Formula  Method  Remark  ΔVth [V]
a-SiO2/a-HfO2 heterostructure with a ternary oxide interlayer of 75 cation% Sr and 25 cation% Zr  ML-DFT (r2SCAN)  a learned potential made the glass; this method failed a lab check; the HfO2 is largely crystalline  -0.946
a-SiO2/a-HfO2 heterostructure with a ternary oxide interlayer of 75 cation% Ca and 25 cation% Dy  ML-DFT (r2SCAN)  a learned potential made the glass; this method failed a lab check; the HfO2 is largely crystalline  -0.770
a-SiO2/a-HfO2 heterostructure with a ternary oxide interlayer of 50 cation% Ce and 50 cation% Li  ML-DFT (r2SCAN)  a learned potential made the glass; this method failed a lab check; the HfO2 is largely crystalline  -0.726
a-SiO2/a-HfO2 heterostructure with a ternary oxide interlayer of 75 cation% Sc and 25 cation% Li  ML-DFT (r2SCAN)  a learned potential made the glass; this method failed a lab check; the HfO2 is largely crystalline  -0.406
a-SiO2/a-HfO2 heterostructure with a ternary oxide interlayer of 50 cation% B and 50 cation% Ti  ML-DFT (r2SCAN)  a learned potential made the glass; this method failed a lab check; the HfO2 is largely crystalline  -0.112
amorphous SiO2/HfO2 with an oxide layer of 75% Yb and 25% C  ML-DFT (r2SCAN)  a learned potential made the glass; this method failed a lab check; the HfO2 is largely crystalline  -0.264
a-SiO2/a-HfO2 heterostructure with a ternary oxide interlayer of 75 cation% W and 25 cation% Li  ML-DFT (r2SCAN)  a learned potential made the glass; this method failed a lab check; the HfO2 is largely crystalline  -0.494
a-SiO2/a-HfO2 heterostructure with a ternary oxide interlayer of 75 cation% Lu and 25 cation% P  ML-DFT (r2SCAN)  a learned potential made the glass; this method failed a lab check; the HfO2 is largely crystalline  -0.247
a-SiO2/a-HfO2 heterostructure with a ternary oxide interlayer of 75 cation% Ag and 25 cation% C  ML-DFT (r2SCAN)  a learned potential made the glass; this method failed a lab check; the HfO2 is largely crystalline  -0.923
amorphous SiO2/HfO2 stack with an oxide layer whose cations are 50% actinium and 50% tantalum at a combined areal density of 3.6×10¹⁴ cm⁻²  ML-DFT (r2SCAN)  a learned potential made the glass; this method failed a lab check; the HfO2 is largely crystalline  -0.376
amorphous SiO2/HfO2 with an oxide layer of 50% Ta and 50% W  ML-DFT (r2SCAN)  a learned potential made the glass; this method failed a lab check; the HfO2 is largely crystalline  -0.231
a-SiO2/a-HfO2 heterostructure with a ternary oxide interlayer of 75 cation% Al and 25 cation% P  ML-DFT (r2SCAN)  a learned potential made the glass; this method failed a lab check; the HfO2 is largely crystalline  0.055